Surrogate-model predictions

Hf<sub>2</sub>Si(211) on top of ZrSi<sub>2</sub>(021) was studied in estimated r²SCAN+rVV10, where its work of separation (WoS) equals 3.21 J/m². Cu<sub>2</sub>GeTe<sub>3</sub>(101) on top of Bi<sub>2</sub>Ru<sub>2</sub>O<sub>7</sub>(111) was studied in estimated r²SCAN+rVV10, where its work of separation (WoS) equals 1.22 J/m². Within estimated r²SCAN+rVV10, Fe<sub>3</sub>Al<sub>2</sub>Si<sub>4</sub>(001) on top of GaGeTe(0001) (remark: this method failed a lab check: work of separation) is found to have a work of separation (WoS) of 0.89 J/m². ThTe(111) on top of Na<sub>2</sub>Se(111) was studied in estimated r²SCAN+rVV10 (remark: this method failed a lab check: work of separation), where its work of separation (WoS) equals 0.62 J/m². Within estimated r²SCAN+rVV10, P<sub>2</sub>O<sub>5</sub>(100) on top of PbS(110) is found to have a work of separation (WoS) of 0.21 J/m². HfN(100) on top of Cs(100) was studied in estimated r²SCAN+rVV10, where its work of separation (WoS) equals 0.35 J/m². PbS(110) on top of YAlO<sub>3</sub>(100) was studied in estimated r²SCAN+rVV10, where its work of separation (WoS) equals 0.8 J/m². Within estimated r²SCAN+rVV10, Y<sub>2</sub>C(0001) on top of YAlO<sub>3</sub>(110) (remark: this method failed a lab check: work of separation) is found to have a work of separation (WoS) of 1.55 J/m². Within estimated r²SCAN+rVV10, Aem2 Ta3S2(010) on P-3m1 Ta2C(0001) is found to have a work of separation (WoS) of 2.14 J/m². Im-3m V(110) on Pm-3m SrMg(111) was studied in estimated r²SCAN+rVV10, where its work of separation (WoS) equals 2.28 J/m². TiRu(100) on top of PtSn(10-11) was studied in estimated r²SCAN+rVV10, where its work of separation (WoS) equals 4.19 J/m². Within estimated r²SCAN+rVV10, Ru(0001) on top of Sr<sub>3</sub>Ti<sub>2</sub>O<sub>7</sub>(001) (remark: this method failed a lab check: work of separation) is found to have a work of separation (WoS) of 0.99 J/m².